Formula & Theory & Remark & Threshold shift [V] \\
\hline
a-SiO$_2$/a-HfO$_2$ (Tm oxide layer, 3.6×10¹⁴ cations cm⁻²) & ML-r2SCAN meta-GGA & a learned potential made the glass; this method failed a lab check; the HfO2 is largely crystalline & -0.244 \\
SiO$_2$/HfO$_2$ (amorphous, oxide dipole layer with Ge/W = 50/50, Ge + W dose: 3.6×10¹⁴ atoms/cm²) & ML-r2SCAN meta-GGA & a learned potential made the glass; this method failed a lab check; the HfO2 is largely crystalline & -0.198 \\
(Sn,In)O$_x$-inserted amorphous SiO$_2$/HfO$_2$ (inserted cations: 75% Sn, 25% In) & ML-r2SCAN meta-GGA & a learned potential made the glass; this method failed a lab check; the HfO2 is largely crystalline & -0.043 \\
(Na,Po)O$_x$-inserted amorphous SiO$_2$/HfO$_2$ (inserted cations: 75% Na, 25% Po) & ML-r2SCAN meta-GGA & a learned potential made the glass; this method failed a lab check; the HfO2 is largely crystalline & -1.485 \\
(V,Sc)O$_x$-inserted amorphous SiO$_2$/HfO$_2$ (inserted cations: 75% V, 25% Sc) & ML-r2SCAN meta-GGA & a learned potential made the glass; this method failed a lab check; the HfO2 is largely crystalline & -0.181 \\
amorphous SiO2/HfO2 with an oxide layer of Pa, at 3.6×10¹⁴ cations/cm² & ML-r2SCAN meta-GGA & a learned potential made the glass; this method failed a lab check; the HfO2 is largely crystalline & -0.213 \\
(Nb,Ho)O$_x$-inserted amorphous SiO$_2$/HfO$_2$ (inserted cations: 75% Nb, 25% Ho) & ML-r2SCAN meta-GGA & a learned potential made the glass; this method failed a lab check; the HfO2 is largely crystalline & -0.146 \\
(Ba,Sc)O$_x$-inserted amorphous SiO$_2$/HfO$_2$ (inserted cations: 50% Ba, 50% Sc) & ML-r2SCAN meta-GGA & a learned potential made the glass; this method failed a lab check; the HfO2 is largely crystalline & -0.869 \\
(Al,Zr)O$_x$-inserted amorphous SiO$_2$/HfO$_2$ (inserted cations: 50% Al, 50% Zr) & ML-r2SCAN meta-GGA & a learned potential made the glass; this method failed a lab check; the HfO2 is largely crystalline & 0.038 \\
(Ac,Zr)O$_x$-inserted amorphous SiO$_2$/HfO$_2$ (inserted cations: 50% Ac, 50% Zr) & ML-r2SCAN meta-GGA & a learned potential made the glass; this method failed a lab check; the HfO2 is largely crystalline & -0.408 \\
(U,Zr)O$_x$-inserted amorphous SiO$_2$/HfO$_2$ (inserted cations: 75% U, 25% Zr) & ML-r2SCAN meta-GGA & a learned potential made the glass; this method failed a lab check; the HfO2 is largely crystalline & -0.202 \\
amorphous SiO2/HfO2 with an oxide layer of Sm, at 3.6×10¹⁴ cations/cm² & ML-r2SCAN meta-GGA & a learned potential made the glass; this method failed a lab check; the HfO2 is largely crystalline & -0.492 \\
amorphous SiO2/HfO2 with an oxide layer of 75% Pa and 25% Zr & ML-r2SCAN meta-GGA & a learned potential made the glass; this method failed a lab check; the HfO2 is largely crystalline & -0.163 \\
(La,P)O$_x$-inserted amorphous SiO$_2$/HfO$_2$ (inserted cations: 50% La, 50% P) & ML-r2SCAN meta-GGA & a learned potential made the glass; this method failed a lab check; the HfO2 is largely crystalline & -0.490 \\
amorphous SiO2/HfO2 with an oxide layer of 50% Gd and 50% Mo & ML-r2SCAN meta-GGA & a learned potential made the glass; this method failed a lab check; the HfO2 is largely crystalline & -0.275 \\
(Al,Sm)O$_x$-inserted amorphous SiO$_2$/HfO$_2$ (inserted cations: 75% Al, 25% Sm) & ML-r2SCAN meta-GGA & a learned potential made the glass; this method failed a lab check; the HfO2 is largely crystalline & -0.081 \\
amorphous SiO2/HfO2 with an oxide layer of 50% Th and 50% Tm, at 3.6×10¹⁴ cations/cm² & ML-r2SCAN meta-GGA & a learned potential made the glass; this method failed a lab check; the HfO2 is largely crystalline & -0.297 \\
a-SiO$_2$/a-HfO$_2$ interface with PbO_x interlayer & ML-r2SCAN meta-GGA & a learned potential made the glass; this method failed a lab check; the HfO2 is largely crystalline & -0.914 \\
amorphous SiO2/HfO2 with an oxide layer of 75% Pa and 25% Ge & ML-r2SCAN meta-GGA & a learned potential made the glass; this method failed a lab check; the HfO2 is largely crystalline & -0.207 \\
(V,Gd)O$_x$-inserted amorphous SiO$_2$/HfO$_2$ (inserted cations: 75% V, 25% Gd) & ML-r2SCAN meta-GGA & a learned potential made the glass; this method failed a lab check; the HfO2 is largely crystalline & -0.240 \\
(Sc,Mg)O$_x$-inserted amorphous SiO$_2$/HfO$_2$ (inserted cations: 75% Sc, 25% Mg) & ML-r2SCAN meta-GGA & a learned potential made the glass; this method failed a lab check; the HfO2 is largely crystalline & -0.185 \\
(Sc,Ra)O$_x$-inserted amorphous SiO$_2$/HfO$_2$ (inserted cations: 50% Sc, 50% Ra) & ML-r2SCAN meta-GGA & a learned potential made the glass; this method failed a lab check; the HfO2 is largely crystalline & -0.690 \\
(Tc,Ti)O$_x$-inserted amorphous SiO$_2$/HfO$_2$ (inserted cations: 75% Tc, 25% Ti) & ML-r2SCAN meta-GGA & a learned potential made the glass; this method failed a lab check; the HfO2 is largely crystalline & -0.175 \\
(Ge,Rb)O$_x$-inserted amorphous SiO$_2$/HfO$_2$ (inserted cations: 75% Ge, 25% Rb) & ML-r2SCAN meta-GGA & a learned potential made the glass; this method failed a lab check; the HfO2 is largely crystalline & -0.700 \\